Surrogate-model predictions

compound	symmetry	system	theory	remark	result
cubic GaSb	-	complex formed by a Te atom occupying a Sb lattice site and a F interstitial defect	ML-HSE06	-	binding energy (positive if they attract) (between neutral defects) 1.16 eV
4H-SiC	P63mc	complex formed by a S atom occupying a C lattice site and a Li interstitial defect	ML-predicted HSE06	-	binding energy (positive if they attract) (between neutral defects) 1.13 eV
wurtzite AlN	P63mc	Cl on N's site next to Fe on Al's site	ML-HSE06	-	binding energy (positive if they attract) (Cl_N(+2) + Fe_Al(-1) → Cl_N–Fe_Al(+1)) 1.92 eV
wurtzite GaN	P63mc	complex formed by a Fe interstitial defect and interstitial Ga	ML-estimated HSE06	shallow levels aren't counted	transition level above valence band (+1/0) 3.07 eV
alpha-quartz SiO2	P3221	Mg on Si's site next to interstitial Si	ML-HSE06	shallow levels aren't counted	transition level above valence band (0/-1) 5.6 eV
bulk 2H-WS2	-	Zr(i) migration, q = 0	ML-r²SCAN	-	migration barrier 1.4 eV
sapphire (Al2O3)	-	complex formed by a Hf atom occupying an Al lattice site and a Ni interstitial defect	ML-predicted HSE06	shallow levels aren't counted	transition level below conduction band (-1/-2) 0.3 eV
diamond cubic Si	Fd-3m	Pt on Si's site next to interstitial Si	ML-estimated HSE06	-	binding energy (positive if they attract) (between neutral defects) 2.51 eV
zinc-blende ZnTe	-	V(Zn)-mediated C(Zn) diffusion, q = -2	ML-predicted r²SCAN	-	migration barrier 2.09 eV
zinc-blende CdTe	F-43m	Sn on Cd's site next to interstitial Mn	ML-HSE06	-	binding energy (positive if they attract) (between neutral defects) 0.42 eV
cubic In2O3	-	complex formed by a Cu atom occupying an In lattice site and a N atom occupying an O lattice site	ML-HSE06	-	binding energy (positive if they attract) (Cu_In(0) + N_O(+3) → Cu_In–N_O(+3)) 3.45 eV
monoclinic HfO2	P21/c	Be on Hf's site next to interstitial Co	ML-estimated HSE06	-	binding energy (positive if they attract) (Be_Hf(-2) + Co_i(0) → Be_Hf–Co_i(-2)) 1.2 eV
YOF	R-3m	Ar migration by the interstitial mechanism, rhombohedral, charge 0	surrogate HSE06	-	migration barrier 1.43 eV
zinc-blende InP	-	complex formed by a Be atom occupying an In lattice site and a Lu atom occupying an In lattice site	surrogate HSE06	-	binding energy (positive if they attract) (Be_In(-1) + Lu_In(0) → Be_In–Lu_In(-1)) 0.07 eV
zinc-blende ZnS	-	V(Zn)-mediated Al(Zn) diffusion, q = -1	estimated r²SCAN	-	migration barrier 1.63 eV
C	Fd-3m	Te on C's site next to interstitial N	ML-predicted HSE06	-	binding energy (positive if they attract) (Te_C(+1) + N_i(-1) → Te_C–N_i(0)) 2.57 eV
zinc-blende GaAs	F-43m	complex formed by an Ag atom occupying a Ga lattice site and an I atom occupying an As lattice site	ML-HSE06	-	binding energy (positive if they attract) (Fermi level at mid-gap) 1.55 eV
rutile SnO2	-	Br(i) migration, q = -1	surrogate r²SCAN	-	migration barrier 0.34 eV
zinc-blende GaP	-	complex formed by a Br atom occupying a P lattice site and a H interstitial defect	ML-estimated HSE06	-	binding energy (positive if they attract) (Br_P(0) + H_i(-1) → Br_P–H_i(-1)) 0.62 eV
cuprite (Cu2O)	-	complex formed by an In atom occupying a Cu lattice site and a Si atom occupying a Cu lattice site	ML-HSE06	-	binding energy (positive if they attract) (between neutral defects) 0.3 eV
HfZrO4	Pc	Ge on Zr's site next to interstitial Be, an ordered alloy	estimated HSE06	-	binding energy (positive if they attract) (between neutral defects) 2.14 eV
α-quartz GeO2	-	complex formed by a Ta atom occupying a Ge lattice site and a Zn atom occupying a Ge lattice site	surrogate HSE06	-	binding energy (positive if they attract) (Ta_Ge(+1) + Zn_Ge(-1) → Ta_Ge–Zn_Ge(0)) 1.27 eV
wurtzite ZnO	-	complex formed by a Cu interstitial defect and a K interstitial defect	surrogate HSE06	-	binding energy (positive if they attract) (between neutral defects) -0.28 eV
monoclinic ZrO2	P21/c	C on O's site next to W on Zr's site	surrogate HSE06	shallow levels aren't counted	transition level above valence band (-1/-2) 4.67 eV
sinoite (Si2N2O)	-	complex formed by an Ag atom occupying a Si lattice site and a Ni atom occupying a Si lattice site	surrogate HSE06	shallow levels aren't counted	transition level above valence band (-4/-5) 4.21 eV
fluorite-type CaF2	-	Si(i) migration, q = +4	estimated HSE06	-	migration barrier 2.38 eV
wurtzite BeO	P63mc	complex formed by a Sr atom occupying a Be lattice site and a W atom occupying a Be lattice site	ML-estimated HSE06	shallow levels aren't counted	transition level above valence band (-3/-4) 9.12 eV
MgO	Fm-3m	complex formed by a Ca atom occupying a Mg lattice site and a Li atom occupying a Mg lattice site	ML-HSE06	-	binding energy (positive if they attract) (Ca_Mg(0) + Li_Mg(-1) → Ca_Mg–Li_Mg(-1)) 0.08 eV
β-Ga2O3	C2/m	As on O's site next to Li on Ga's site	ML-predicted HSE06	shallow levels aren't counted	transition level above valence band (+3/+1) 2.38 eV
BN	F-43m	complex formed by a Si atom occupying a N lattice site and a Ta atom occupying a B lattice site	ML-HSE06	shallow levels aren't counted	transition level above valence band (0/-1) 4.84 eV
tetragonal SrTiO3	-	complex formed by a Mo atom occupying a Ti lattice site and a Ni interstitial defect	ML-predicted HSE06	-	binding energy (positive if they attract) (Mo_Ti(+1) + Ni_i(0) → Mo_Ti–Ni_i(+1)) 0.11 eV
InGaZnO4	P2/m	complex formed by a P atom occupying an In lattice site and a Sn atom occupying a Ga lattice site, atomically ordered alloy	ML-HSE06	-	binding energy (positive if they attract) (P_In(+2) + Sn_Ga(+1) → P_In–Sn_Ga(+3)) -0.47 eV